| Crystal | Functional | Remark | Form. energy [eV atom⁻¹] |
|---|---|---|---|
| a-Si0.53Se0.26As0.11Sb0.1 | ML-r2SCAN+D3 | a learned potential made the glass | -0.15 |
| amorphous Ta43Sb43Y14 oxynitride with 40% N | ML-DFT-r2SCAN | a learned potential made the glass | -1.79 |
| a-Se0.59S0.26Si0.15 | ML-r2SCAN+D3 | a learned potential made the glass | -0.16 |
| a-Te0.66Sb0.15Ge0.1Si0.09 | ML-r2SCAN+D3 | a learned potential made the glass | 0.03 |
| amorphous Si84Mg11Ti5 oxide | ML-DFT-r2SCAN | a learned potential made the glass | -2.91 |
| a-Se0.86Si0.14 | ML-r2SCAN+D3 | a learned potential made the glass | -0.11 |
| a-Mg0.45Y0.24Si0.16Ti0.15Ox | ML-DFT-r2SCAN | a learned potential made the glass | -3.19 |
| amorphous magnesium titanium oxynitride (Mg0.96Ti0.04O0.863N0.118) | ML-DFT-r2SCAN | a learned potential made the glass | -2.44 |
| amorphous As20Sb6Ge6Te58Se10 | ML-r2SCAN+D3 | a learned potential made the glass | 0.06 |
| amorphous As29Ge13Si9S49 | ML-r2SCAN+D3 | a learned potential made the glass | -0.23 |
| a-Ga0.33S0.3Ge0.24Se0.13 | ML-r2SCAN+D3 | a learned potential made the glass | -0.39 |
| a-Al0.5Ge0.5Ox | ML-DFT-r2SCAN | a learned potential made the glass | -2.58 |